Al3Tl4GaS8 (I4/mcm), temperature: 300
functional: ML-r2SCAN+rVV10
Tr(κL)/3 of the isotopically pure material at 300 K (BTE, r2SCAN functional): 0.55 W m-1 K-1

triclinic Rb2O2F6 (P1), T = 300 K
functional: ML-r²SCAN
isotopically pure lattice thermal conductivity: 0.80 W m-1 K-1

triclinic CuCd3Al6Sb3Te8 (P-1), T = 300 K
functional: ML-r2SCAN+rVV10
isotopically pure lattice thermal conductivity: 2.80 W m-1 K-1

tetragonal Zn2HgCdTe4 (I-42m)
functional: ML-r2SCAN+rVV10
Tr(κL)/3 of the isotopically pure material at 300 K (BTE, r2SCAN functional): 2.00 W m-1 K-1

tetragonal InKTe2 (I4/mcm)
functional: ML-r2SCAN+rVV10
Tr(κL)/3 of the isotopically pure material at 300 K (BTE, r2SCAN functional): 1.65 W m-1 K-1

monoclinic Al2Mg2CaN4 (Cm), T = 300 K
functional: ML-r²SCAN
isotopically pure lattice thermal conductivity: 13.0 W m-1 K-1

monoclinic Ag4Cd6Y2Te11 (P2/c)
functional: ML-r2SCAN+rVV10
Tr(κL)/3 of the isotopically pure material at 300 K (BTE, r2SCAN functional): 0.40 W m-1 K-1

tetragonal Bi2BaO4 (I41/a), T = 300 K
functional: ML-r²SCAN
isotopically pure lattice thermal conductivity: 1.81 W m-1 K-1

orthorhombic ZnSr2SiS5 (Pnma), T = 300 K
functional: ML-r2SCAN+rVV10
isotopically pure lattice thermal conductivity: 1.35 W m-1 K-1

triclinic FeBiO3 (P-1)
functional: ML-r2SCAN+rVV10
Tr(κL)/3 of the isotopically pure material at 300 K (BTE, r2SCAN functional): 2.21 W m-1 K-1

triclinic Hg2In3Na3Te5S6 (P1)
functional: ML-r²SCAN
Tr(κL)/3 of the isotopically pure material at 300 K (BTE, r2SCAN functional): 0.45 W m-1 K-1

monoclinic Ho3KGe2O8F2 (C2/c)
functional: ML-r²SCAN
Tr(κL)/3 of the isotopically pure material at 300 K (BTE, r2SCAN functional): 2.46 W m-1 K-1

orthorhombic MgCaNa4SiBr2O5 (Pnma)
functional: ML-r²SCAN
Tr(κL)/3 of the isotopically pure material at 300 K (BTE, r2SCAN functional): 1.25 W m-1 K-1

rhombohedral AgInS2O8 (R-3), T = 300 K
functional: ML-r²SCAN
isotopically pure lattice thermal conductivity: 0.97 W m-1 K-1

HgGeTe2 (Pm)
functional: ML-r²SCAN
Tr(κL)/3 of the isotopically pure material at 300 K (BTE, r2SCAN functional): 0.64 W m-1 K-1

trigonal TcK2I2Cl4 (P-3), T = 300 K
functional: ML-r2SCAN+rVV10
isotopically pure lattice thermal conductivity: 0.44 W m-1 K-1

MgZnAl4O8 (F-43m), at 300 K
functional: ML-r²SCAN
isotopically pure lattice thermal conductivity: 27.4 W m-1 K-1

CsSmF4 (Cmcm), at 300 K
functional: ML-r²SCAN
isotopically pure lattice thermal conductivity: 1.30 W m-1 K-1

monoclinic InSb3S6 (P21/m)
functional: ML-r²SCAN
Tr(κL)/3 of the isotopically pure material at 300 K (BTE, r2SCAN functional): 1.13 W m-1 K-1

Ba4RhO6 (R-3c), at 300 K
functional: ML-r²SCAN
isotopically pure lattice thermal conductivity: 2.69 W m-1 K-1

SrSn5Se6 (C2/m)
functional: ML-r2SCAN+rVV10
Tr(κL)/3 of the isotopically pure material at 300 K (BTE, r2SCAN functional): 1.03 W m-1 K-1

orthorhombic ZrCs2As2 (Ibam)
functional: ML-r2SCAN+rVV10
Tr(κL)/3 of the isotopically pure material at 300 K (BTE, r2SCAN functional): 0.91 W m-1 K-1

monoclinic W5TaHgY9O32 (P2), temperature: 300
functional: ML-r²SCAN
Tr(κL)/3 of the isotopically pure material at 300 K (BTE, r2SCAN functional): 1.98 W m-1 K-1

SrCa2S3 (P-3m1), at 300 K
functional: ML-r²SCAN
isotopically pure lattice thermal conductivity: 9.3 W m-1 K-1

rhombohedral Ga4CdAs4Se (R3m), T = 300 K
functional: ML-r²SCAN
isotopically pure lattice thermal conductivity: 11.6 W m-1 K-1

triclinic Sr2CaAs2 (P1), T = 300 K
functional: ML-r2SCAN+rVV10
isotopically pure lattice thermal conductivity: 1.38 W m-1 K-1

trigonal Mg2SrO3 (P-3m1), T = 300 K
functional: ML-r²SCAN
isotopically pure lattice thermal conductivity: 5.8 W m-1 K-1

orthorhombic CdCa2P2 (Cmc21), T = 300 K
functional: ML-r²SCAN
isotopically pure lattice thermal conductivity: 2.46 W m-1 K-1

tetragonal YPO4 (I41/amd), temperature: 300
functional: ML-r²SCAN
Tr(κL)/3 of the isotopically pure material at 300 K (BTE, r2SCAN functional): 18.0 W m-1 K-1

orthorhombic WMg3N4 (Pmn21), T = 300 K
functional: ML-r²SCAN
isotopically pure lattice thermal conductivity: 41 W m-1 K-1

In2O5 (I4/m), at 300 K
functional: ML-r2SCAN+rVV10
isotopically pure lattice thermal conductivity: 4.5 W m-1 K-1

monoclinic SnZnMn2Te3Se (Cm), T = 300 K
functional: ML-r2SCAN+rVV10
isotopically pure lattice thermal conductivity: 2.59 W m-1 K-1